Sr6Fe10Te6O3F20 in P21/c, (100) surface, from the bulk band edges; ML-r2SCAN meta-GGA; electron affinity χ 3.25 eV
C4H10O3S in P21/c, (102) surface, from the bulk band edges; ML-HSE06 hybrid DFT; electron affinity χ 0.47 eV
NCl3 in P212121, (001) surface, from the bulk band edges; ML-HSE06 hybrid DFT; electron affinity χ 3.51 eV
Ba6Ni4BiF23 in Cm, (51-1) surface, from the bulk band edges; ML-r2SCAN meta-GGA; electron affinity χ 2.22 eV
orthorhombic Hg5Se4F2 in #72, (101) slab, from the bulk band edges; ML-r2SCAN meta-GGA; electron affinity χ 4.99 eV
tetragonal GaSr3O4Br in #140, (100) slab, from the bulk band edges; ML-HSE06 hybrid DFT; electron affinity χ -0.54 eV
Zn3Si2O7 in Cmc21, (110) surface, from the bulk band edges; ML-HSE06 hybrid DFT; electron affinity χ 3.90 eV
cubic ZnCsF3 in #229, (100) slab, from the bulk band edges; ML-HSE06 hybrid DFT; electron affinity χ 0.94 eV
K2AgCoO4 in Fddd, (110) surface, from the bulk band edges; ML-r2SCAN+U; electron affinity χ 3.45 eV
triclinic Cu3Ga3Zn3Te3As8 in #2, (001) slab, from the bulk band edges; ML-r2SCAN meta-GGA; electron affinity χ 4.33 eV
monoclinic NbK5O5 in #12, (10-1) slab, from the bulk band edges; ML-HSE06 hybrid DFT; electron affinity χ -0.34 eV
monoclinic Ir2Nd5O12 in #12, (131) slab, from the bulk band edges; ML-r2SCAN meta-GGA (remark: 4f levels left out); electron affinity χ 4.28 eV